# Properties predicted by machine learning for materials that may not exist (not calculations)

Q: What does ML-r2SCAN+rVV10 with HSE06 band edges give for the rhombohedral CdCN2(01-12)/2H-AgAlO2(10-10) heterojunction?
A: The valence-band offset (CdCN2 minus AgAlO2) is 0.69 eV.

Q: What does ML-r2SCAN+rVV10 with HSE06 band edges give for Pnma GeSe(001) on F-43m DyNiSb(110) (remark: 4f levels left out)?
A: The valence-band offset (GeSe minus DyNiSb) is -0.40 eV.

Task: estimate the ML-r2SCAN+rVV10 with HSE06 band edges result for the cubic RbF(100)/tetragonal MgF2(110) heterojunction, lattice match 3.
Answer: valence-band offset (RbF minus MgF2) 1.84 eV

Task: estimate the ML-r2SCAN+rVV10 with HSE06 band edges result for R-3m ScAlCO(01-12) on P63/m Si3N4(10-10).
Answer: valence-band offset (ScAlCO minus Si3N4) 2.23 eV

Q: What does ML-r2SCAN+rVV10 with HSE06 band edges give for the cubic Rb2PtCl6(111)/perovskite GdGaO3(110) heterojunction (remark: 4f levels left out)?
A: The valence-band offset (Rb2PtCl6 minus GdGaO3) is -0.30 eV.

Task: estimate the ML-r2SCAN+rVV10 with HSE06 band edges result for the tetragonal Ca4As2O(001)/hexagonal WSe2(0001) heterojunction.
Answer: valence-band offset (Ca4As2O minus WSe2) 0.77 eV

Q: What does ML-r2SCAN+rVV10 with HSE06 band edges give for R-3c Ga2O3(01-12) on P21/c La2Si2O7(011)?
A: The valence-band offset (Ga2O3 minus La2Si2O7) is -0.45 eV.

Task: estimate the ML-r2SCAN+rVV10 with HSE06 band edges result for the hexagonal BeO(10-10)/perovskite KMgH3(110) heterojunction.
Answer: valence-band offset (BeO minus KMgH3) -1.94 eV

Q: What does ML-r2SCAN+rVV10 with HSE06 band edges give for the tetragonal MgF2(100)/orthorhombic PbZrO3(001) heterojunction?
A: The valence-band offset (MgF2 minus PbZrO3) is -3.83 eV.

Q: What does ML-r2SCAN+rVV10 with HSE06 band edges give for the rhombohedral CdCN2(01-12)/tetragonal Ca2ZnN2(110) heterojunction?
A: The valence-band offset (CdCN2 minus Ca2ZnN2) is -0.72 eV.

Q: What does ML-r2SCAN+rVV10 with HSE06 band edges give for C2/m Sc2Si2O7(110) on P3121 AlPO4(10-10)?
A: The valence-band offset (Sc2Si2O7 minus AlPO4) is 1.83 eV.

Task: estimate the ML-r2SCAN+rVV10 with HSE06 band edges result for Pnna SnWO4(100) on Fd-3m Mg2GeO4(111).
Answer: valence-band offset (SnWO4 minus Mg2GeO4) 2.35 eV

Task: estimate the ML-r2SCAN+rVV10 with HSE06 band edges result for the cubic GaSb(110)/tetragonal Ba3TiS5(001) heterojunction.
Answer: valence-band offset (GaSb minus Ba3TiS5) 1.17 eV

Q: What does ML-r2SCAN+rVV10 with HSE06 band edges give for the M-LiTa3O8(010)/trigonal SiO2(01-11) heterojunction?
A: The valence-band offset (LiTa3O8 minus SiO2) is 0.22 eV.

Q: What does ML-r2SCAN+rVV10 with HSE06 band edges give for Pnna BiTaO4(110) on F-43m BP(110)?
A: The valence-band offset (BiTaO4 minus BP) is -2.74 eV.

Task: estimate the ML-r2SCAN+rVV10 with HSE06 band edges result for the rhombohedral SrCN2(01-12)/trigonal Ag2BaS2(0001) heterojunction.
Answer: valence-band offset (SrCN2 minus Ag2BaS2) -0.37 eV

Q: What does ML-r2SCAN+rVV10 with HSE06 band edges give for the InSe(0001) (P63/mmc)/tetragonal InGaP2(100) [zincblende (110)] heterojunction, lattice match 2?
A: The valence-band offset (InSe minus InGaP2) is -0.32 eV.

Task: estimate the ML-r2SCAN+rVV10 with HSE06 band edges result for F-43m Li2AgSb(110) on Fd-3m ZnGa2O4(110), fit 2.
Answer: valence-band offset (Li2AgSb minus ZnGa2O4) 4.20 eV

Task: estimate the ML-r2SCAN+rVV10 with HSE06 band edges result for the rhombohedral Ag3AsSe3(11-20)/orthorhombic Bi2GeO5(100) heterojunction.
Answer: valence-band offset (Ag3AsSe3 minus Bi2GeO5) 2.76 eV

Task: estimate the ML-r2SCAN+rVV10 with HSE06 band edges result for the tetragonal Ba2PbO4(110)/tetragonal Sr3Ti2O7(001) heterojunction.
Answer: valence-band offset (Ba2PbO4 minus Sr3Ti2O7) -0.63 eV

Q: What does ML-r2SCAN+rVV10 with HSE06 band edges give for the tetragonal Sr3Ti2O7(001)/cubic BaSnO3(100) heterojunction?
A: The valence-band offset (Sr3Ti2O7 minus BaSnO3) is 0.28 eV.

Task: estimate the ML-r2SCAN+rVV10 with HSE06 band edges result for the cubic Rb2S(111)/monoclinic In2Ge2O7(010) heterojunction.
Answer: valence-band offset (Rb2S minus In2Ge2O7) 1.99 eV

Task: estimate the ML-r2SCAN+rVV10 with HSE06 band edges result for Fm-3m Ar(111) on R3m InTe(0001).
Answer: valence-band offset (Ar minus InTe) -5.92 eV

Task: estimate the ML-r2SCAN+rVV10 with HSE06 band edges result for the β-BaO2H2(001)/orthorhombic La3TaO7(001) heterojunction.
Answer: valence-band offset (BaO2H2 minus La3TaO7) -0.83 eV

Q: What does ML-r2SCAN+rVV10 with HSE06 band edges give for the half-Heusler NdPdBi(110)/tetragonal BaTiO3(110) heterojunction (remark: 4f levels left out)?
A: The valence-band offset (NdPdBi minus BaTiO3) is 3.47 eV.

Task: estimate the ML-r2SCAN+rVV10 with HSE06 band edges result for the rhombohedral CaMgC2O6(10-14)/4H SiC(11-20) heterojunction.
Answer: valence-band offset (CaMgC2O6 minus SiC) -3.09 eV

Task: estimate the ML-r2SCAN+rVV10 with HSE06 band edges result for R-3m Bi2Se3(0001) on P3221 SiO2(10-10).
Answer: valence-band offset (Bi2Se3 minus SiO2) 3.35 eV

Q: What does ML-r2SCAN+rVV10 with HSE06 band edges give for the pyroxene-type BiGaO3(010)/ferroelectric orthorhombic ZrO2(100) heterojunction?
A: The valence-band offset (BiGaO3 minus ZrO2) is 2.15 eV.

Q: What does ML-r2SCAN+rVV10 with HSE06 band edges give for the trigonal La2O3(01-11)/tetragonal SnO2(100) heterojunction?
A: The valence-band offset (La2O3 minus SnO2) is 1.38 eV.

Task: estimate the ML-r2SCAN+rVV10 with HSE06 band edges result for the perovskite NdScO3(100)/monoclinic Ta2O5(110) heterojunction (remark: 4f levels left out).
Answer: valence-band offset (NdScO3 minus Ta2O5) 0.12 eV

Q: What does ML-r2SCAN+rVV10 with HSE06 band edges give for Pm-3m RbAu(110) on Fm-3m LiI(100), fit 2?
A: The valence-band offset (RbAu minus LiI) is 2.27 eV.

Q: What does ML-r2SCAN+rVV10 with HSE06 band edges give for Pnma CuSbS2(001) on P-4m2 InGaAs2(100) [zincblende (110)], fit 2?
A: The valence-band offset (CuSbS2 minus InGaAs2) is -0.55 eV.